Machine-learning estimates, not calculations

baddeleyite-type HfO2, interstitial Cu atom in the first coordination shell of a single Nb atom replacing Hf
functional: estimated HSE06
binding energy for E_F pinned at the conduction band's bottom: 0.2 eV